Properties predicted by machine learning (not first-principles results)

ML-HSE06+SOC predicts that the junction between InAs and ZnTe₀.₉₃₇₅Se₀.₀₆₂₅ (substrate: ZnTe(001)) (remark: this method failed a lab check) has a CBM of ZnSe₀.₀₆₂₅Te₀.₉₃₇₅ relative to InAs of 1.5 eV.